However they are worded, all statements below give machine-learned estimates of the named method's results, not calculations or measurements. Some random noise has been added.

The relaxed work of separation (impurity left on the energetically preferred surface) that ML-r2SCAN assigns to a layer of Ag(111) on a substrate of Pd2Si(10-11) (Fe2P structure) with 12.9 atoms/nm² of C sandwiched between them (remark: not checked against measurements) is about 0.87 J/m2.
Turning to an adsorbed Hf atom with one P atom in place of a host S atom as its nearest neighbour in monolayer WS2, the ML-HSE06 pair binding strength (energy by which the neutral pair lies below its separate neutral constituents) amounts to 1.6 eV.
For the binding energy (cost of moving the two defects far apart, all species neutral) for an extra Fe atom between lattice sites next to one C atom in an interstitial position in germanium, the ML-HSE06 value is 2.2 eV.
Within ML-r2SCAN, the best-site segregation energy (interface minus semiconductor interior) for B at a site normally held by Si at the buried interface of Y-covered Si(110) (remark: an idealized interface) comes to -1.1 eV.
For an extra Na atom between lattice sites and a single Na interstitial on neighbouring sites in AlAs (F-43m), the neutral-pair binding energy at the ML-HSE06 level of theory is 1.10 eV.
For the 1NN complex of one O atom in an interstitial position with Pd on the Si sublattice in silicon, the pair binding energy (energy of the isolated neutral defects minus that of the neutral pair) expected from ML-HSE06 is 0.16 eV.
Question: For a single Ge atom replacing Si at the interface between Nb and Si(001) (remark: an idealized interface), what is the energy of segregation (dopant at the optimal interface site minus dopant in the semiconductor) in ML-r2SCAN? Answer: 0.36 eV.
With ML-r2SCAN+rVV10, the interfacial work of separation (both surfaces relaxed, impurity retained by the one that binds it more strongly) for an interface holding an amount of F equivalent to 3/4 ML between In(101) and ZrO2(001) (tetragonal zirconia structure) (remark: this method failed a lab check: a work of adhesion's change between two substrates) is 1.54 J/m2.
The ML-HSE06 data give the defect-pair binding energy for an interstitial B atom immediately neighbouring Hf at a site normally held by Sc in Sc2O3 (Ia-3) (remark: all defects neutral) as about 0.0 eV.
The film-substrate work of separation (including relaxation, with the impurity remaining on the surface where it is more stable) for Cu(111) on V2O5(001) (shcherbinaite structure) with 12.2 atoms of B per square nanometre between them (remark: this method failed a lab check: a work of adhesion's change between two substrates), according to ML-r2SCAN+rVV10, is 1.7 J/m2.
For substitutional Sb on the Si site placed at the Hf2Au (relaxed from COD 1510176)-on-Si(110) interface (remark: an idealized interface), the segregation energy (dopant energy at the best interface site minus that inside the semiconductor) at the ML-r2SCAN level of theory is -1.0 eV.
Using ML-HSE06, we find that the pair binding energy (energy of the isolated neutral defects minus that of the neutral pair) for a defect pair in monolayer WS2 with one Ni atom adsorbed on the sheet next to N on the S sublattice is 2.2 eV.
Property: trap binding energy (last interstitial only, all species neutral, positive if trapped); system: the H interstitial held at a dopant-vacancy complex of composition In4V in silicon; ML-HSE06 value: 1.1 eV.
The value we adopt for the ML-r2SCAN segregation energy (negative when the best interface site is more stable than a site inside the semiconductor) of interstitial vanadium at the interface of YIn3 on Ge(111) (remark: an idealized interface) is -1.7 eV.
